Properties predicted by machine learning (not simulated directly)

[ML-HSE06 with spin-orbit coupling where it matters, over all directions] CaLa2As2O7 (#155): mean electron mass = 1.43 electron masses